Properties predicted by machine learning for known or invented materials (not first-principles results).

With ML-DFT-r2SCAN, we obtain for Hf2Ti3Zn9Co6 (space group I-4, No. 82) a colour CIELAB (L*) of 79.8.

With ML-DFT-r2SCAN, we obtain for Sr5La4ZnGa7 (space group Cm, No. 8) (remark: probably metallic, and in good metals electrons carry most of the heat) a minimum lattice thermal conductivity of 0.446 W/(m K).

With ML-DFT-r2SCAN, we obtain for Sb2O(SO4)2 (space group P4_12_12, No. 92) a largest shear d of 8.7 pC/N.

Calculations on Sr2Mo3S8 (space group P6_3mc, No. 186) with ML-r²SCAN+U and HSE06 yield a strongest infrared line of 316 cm-1.

With ML-r²SCAN+rVV10, we obtain for MnIn2Ag6Te5S5 (space group P2_1/c, No. 14) a log moment slope with log volume of 0.18.

Calculations on C10H8F5O4Re (space group P-1, No. 2) with ML-r²SCAN+rVV10 shifted to the HSE06 gap yield an onset of direct absorption at 1 per μm of 3.33 eV.

With ML-r²SCAN+rVV10, we obtain for Cs3K6Fe2CoP6 (space group P1) (at 300 K) a lattice thermal diffusivity of 0.53 mm²/s.

Calculations on ZnW (space group Fd-3m, No. 227) with ML-DFT-r2SCAN yield a mean phonon frequency of 159 cm-1.

With ML-r²SCAN+U, we obtain for Ba9Tl3NiRu3O22 (space group R-3, No. 148) a hole mass (along c) of 8.4 m_e.

With ML-DFT-r2SCAN, we obtain for Sr2Cu(VO4)2 (space group C2/m, No. 12) a cohesive energy of 5.71 eV/atom.

Calculations on K2BaSeCl8 (space group P2_1/c, No. 14) with ML-DFT-r2SCAN yield a r2SCAN gap without the coupling of 3.03 eV.

With ML-DFT-r2SCAN, we obtain for Hf2TaV2 (space group R-3m, No. 166) a spin polarisation of current of 2 %.

With ML-DFT-r2SCAN, we obtain for Sr2ScGaO5 (space group Imma, No. 74) (at 300 K) a lattice thermal conductivity (c) of 3.07 W/(m K).

Calculations on K2La2PaSe6 (space group C2/m, No. 12) with ML-r²SCAN+rVV10 yield an estimated band gap with spin-orbit coupling of 0.75 eV.

With ML-DFT-r2SCAN, we obtain for Sr3Ti8Ge (space group R3m, No. 160) a permittivity at 633 nm (ε1) of -1.9.

Calculations on LaY4Sc3Al16Ni8 (space group I4/mmm, No. 139) with ML-DFT-r2SCAN yield a universal anisotropy index of 0.126.